Approximate values: calculated results with some random noise added.

The approximate DFT-HSE06 value of the binding energy (Fermi energy at mid-gap, isolated defects minus complex) for the complex formed by a gallium-on-zinc antisite and a gallium-on-zinc antisite (Ga_{Zn}–Ga_{Zn}) in monoclinic IGZO (P2/m, monoclinic, modeled as an ordered alloy) is -0.71 eV.
If approximate DFT-HSE06 is used for O on N's site next to Zr on Al's site in wurtzite AlN (P63mc), the resulting binding energy ((O_{N}-Zr_{Al})′ from O_{N}′ + Zr_{Al}^{×}, isolated defects minus complex) is about 1.65 eV.
Approximate DFT-HSE06 binding energy ((Ta_{Sn}-H_{i})^{••} from Ta_{Sn}^{•} + H_{i}^{•}, isolated defects minus complex) for Ta on Sn's site next to interstitial H in rutile SnO2 (P42/mnm): about -0.67 eV.
Note on an oxygen divacancy (v_{O}–v_{O}) in C-type scandium oxide: binding energy ((v_{O}-v_{O})′ from v_{O}′ + v_{O}^{×}, isolated defects minus complex) with approximate DFT-HSE06 is 0.2 eV.
Question: For Sn on Ga's site next to Ti on Ga's site in β-Ga2O3 (C2/m), what is the binding energy ((Sn_{Ga}-Ti_{Ga})^{••} from Sn_{Ga}^{•} + Ti_{Ga}^{•}, isolated defects minus complex) in approximate DFT-HSE06? Answer: about -0.5 eV.
In this work, the binding energy ((C_{O}-N_{O})′ from C_{O}^{×} + N_{O}′, isolated defects minus complex) for C on O's site next to N on O's site in beta-Ga2O3 (C2/m) at the approximate DFT-r2SCAN level is about 1.7 eV.
For a divacancy (V2) (v_{Si}–v_{Si}) in diamond cubic silicon (remark: the host may rearrange around v_Si(-2)), we find the approximate DFT-HSE06 binding energy (Fermi energy at the conduction band edge, isolated defects minus complex) to be 1.55 eV.
At the approximate DFT-HSE06 level, the binding energy (Fermi energy at the conduction band edge, isolated defects minus complex) for the complex formed by a missing cadmium atom and indium at the cadmium position (v_{Cd}–In_{Cd}) in zinc blende cadmium telluride (F-43m, cubic) is about 0.44 eV.
The approximate DFT-HSE06 functional places the binding energy (Fermi energy at the conduction band edge, isolated defects minus complex) for C on Al's site next to C on O's site in alpha-Al2O3 (R-3c) (remark: the host may rearrange around C_Al(-3); a level of C_Al–C_O may be missing) at 0.24 eV.
In approximate PBE0, the binding energy ((C_{Si}-N_{O})′ from C_{Si}^{×} + N_{O}′, isolated defects minus complex) associated with the complex formed by nitrogen at the oxygen position and carbon at the silicon position (N_{O}–C_{Si}) in quartz (silica) (P3_221, trigonal) is about 0.3 eV.
We consider Mg on In's site next to Mo on In's site in bixbyite In2O3 (Ia-3), for which the approximate DFT-HSE06 binding energy (Fermi energy at mid-gap, isolated defects minus complex) is about 1.2 eV.
The binding energy ((Mg_{Zn}-v_{Zn})^{×} from Mg_{Zn}^{×} + v_{Zn}^{×}, isolated defects minus complex) that approximate PBE0 assigns to Mg on Zn's site next to a vacancy of Zn in wurtzite ZnO (P63mc) is -0.10 eV.
